Estimated by a model fitted to DFT

estimated r²SCAN+rVV10 gives the P63mc MoN (10-11)/P-6m2 MoC (11-20) interface a work per unit area to separate the interface into two free surfaces of 4.37 J/m².

estimated r²SCAN+rVV10 predicts that Au (001) on top of ZnAl2O4 (001) (remark: this method failed a lab check: a work of adhesion's change between two substrates) has a reversible work per unit area to separate the interface into two free surfaces of 0.78 J/m².